Within ML-r2SCAN+rVV10, a La<sub>3</sub>TaO<sub>7</sub> (001)/Ba<sub>2</sub>ZnBi<sub>2</sub> (010) stack (remark: this method failed a lab check) is found to have a W<sub>sep</sub> of 0.9 J m-2.
Within ML-r2SCAN+rVV10 with HSE06 band edges, La (111)/CaWO<sub>4</sub> (001) is found to have a Schottky barrier Φ<sub>n</sub> of 0.8 eV.